Machine-learning estimates, not calculations

We ran surrogate HSE06 on calcium at an aluminum site paired with an arsenic vacancy in zinc-blende AlAs and found that its binding energy (positive if they attract) (Fermi level at mid-gap) is 1.54 eV.
We ran ML-predicted HSE06 on interstitial K beside a Cd atom occupying a Ga site in wurtzite GaN (P63mc) and found that its binding energy of the +1 complex is 0.23 eV.
We ran ML-predicted HSE06 on a nearest-neighbor pair of a Na_i interstitial and oxygen replacing a carbon atom in 4H-SiC and found that its binding energy (positive if they attract) (between neutral defects) is 1.01 eV.
When a nearest-neighbor pair of substitutional Bi on the Ge sublattice and an As atom occupying a Ge site in zinc-blende SiGe (F-43m) (an ordered alloy) is calculated with surrogate HSE06, the binding energy (positive if they attract) (Fermi level at the conduction band's bottom) is 0.07 eV.
When Nb on Zr's site next to O on Zr's site in monoclinic ZrO2 is calculated with surrogate HSE06, the binding energy of the +2 complex is 0.18 eV.
We ran estimated HSE06 on La at a Ga site beside substitutional As on the Ga sublattice in zinc-blende GaAs (F-43m) and found that its charge-neutral pair binding energy is 0.27 eV.
We ran ML-predicted HSE06 on a nearest-neighbor pair of an extra, interstitial Cu atom and F at a Se site in zinc-blende ZnSe (F-43m) and found that its binding energy (positive if they attract) (F_Se(+1) + Cu_i(+1) → F_Se–Cu_i(+2)) is -0.08 eV.
We ran surrogate HSE06 on a La atom occupying a Hf site paired with Mo substituting for Hf in monoclinic HfO2 and found that its binding energy (positive if they attract) (La_Hf(-1) + Mo_Hf(+2) → La_Hf–Mo_Hf(+1)) is 0.67 eV.
We ran estimated HSE06 on C on La's site next to interstitial Be in hexagonal La2O3 and found that its binding energy, neutral complex from neutral partners is 2.4 eV.
We ran ML-predicted HSE06 on the Ni_Si-Re_Hf complex in hafnon (HfSiO4) and found that its pair binding energy (Ni_Si(-2) + Re_Hf(-1) → Ni_Si–Re_Hf(-3)) is -0.01 eV.
We ran ML-estimated HSE06 on a single Nb atom replacing Sn with one Y atom in place of a host Sn atom as its nearest neighbour in α-SnO and found that its binding energy (positive if they attract) (Fermi level at the conduction band's bottom) is -0.16 eV.
When the Cl_i-Co_i complex in Si-I is calculated with surrogate HSE06, the complex binding energy, Cl_i(0) + Co_i(0) → Cl_i–Co_i(0) is 0.93 eV.
We ran ML-predicted HSE06 on a Fe_Si substitution paired with manganese substituting for silicon in Si2N2O (Cmc21) and found that its binding energy of the pair in charge state -3 is -1.03 eV.
We ran estimated HSE06 on substitutional Si on the O site paired with Ag on the Ga sublattice at nearest-neighbour distance in β-Ga2O3 and found that its binding energy of the +4 complex is 4.7 eV.
When C on Mo's site next to Sn on Mo's site in molybdenite (MoS2) (P63/mmc) is calculated with ML-HSE06, the binding energy of the neutral pair is 0.57 eV.
When Y on the Al sublattice next to Ag occupying one Al site in α-Al2O3 is calculated with ML-HSE06, the energy gain upon Ag_Al(-2) + Y_Al(0) → Ag_Al–Y_Al(-2) is 0.23 eV.
We ran surrogate HSE06 on Ti at a site normally held by Be and substitutional Ti on the Be site side by side in wurtzite BeO and found that its fixed-charge binding energy (q = +4) is -2.79 eV.
We ran estimated HSE06 on a single La atom replacing Mg as a nearest neighbour of Ga at a site normally held by O in periclase (MgO) and found that its fixed-charge binding energy (q = +4) is -0.85 eV.
We ran ML-predicted HSE06 on Ga on P's site next to interstitial Be in zinc-blende InP and found that its complex binding energy, Ga_P(-2) + Be_i(+2) → Ga_P–Be_i(0) is 1.86 eV.
We ran surrogate HSE06 on a nearest-neighbor pair of Na substituting for In and Al at a Ga site in CuAu-I ordered InGaAs2 (an ordered alloy) and found that its energy released by the reaction Al_Ga(0) + Na_In(-1) → Al_Ga–Na_In(-1) is 0.01 eV.
We ran ML-predicted HSE06 on the Mn_i-Na_i pair in β-Si3N4 and found that its binding energy evaluated at the valence band's top is -1.28 eV.
We ran surrogate HSE06 on the first-neighbour pair formed by a single S atom replacing F and K on the Ca sublattice in fluorite CaF2 and found that its charge-neutral pair binding energy is 3.68 eV.
We ran ML-estimated HSE06 on a nearest-neighbor pair of an extra, interstitial N atom and Zn replacing a Sc atom in bixbyite Sc2O3 and found that its binding energy (positive if they attract) (Fermi level at mid-gap) is 0.68 eV.
We ran ML-estimated HSE06 on the Be_Zn-Co_i pair in crystalline InGaZnO4, with Ga and Zn ordered in rows and found that its binding energy (attraction positive) for Be_Zn(+1) + Co_i(+2) → Be_Zn–Co_i(+3) is 0.49 eV.